Estimated by a model fitted to DFT

| crystal | functional | remark | work of separation [J/m²] |
|---|---|---|---|
| body-centered cubic W(110)/Sr3V2O8(01-12) stack | surrogate r2SCAN+rVV10 | this method failed a lab check: work of separation | 1.15 |
| P63/mmc Ru(10-11) on F-43m GaSb(110) | surrogate r2SCAN+rVV10 | this method failed a lab check: work of separation | 2.78 |